Estimated by a model fitted to DFT

Within ML-HSE06, a complex of Se at a Si site and a V_C vacancy in 4H-SiC is found to have a complex binding energy, Se_Si(+1) + v_C(0) → Se_Si–v_C(+1) of 3.11 eV.
The Mg_Ga-V_Ga pair in wurtzite GaN (space group P63mc) was studied in surrogate HSE06, where its binding energy (positive if they attract) (between neutral defects) equals 1.15 eV.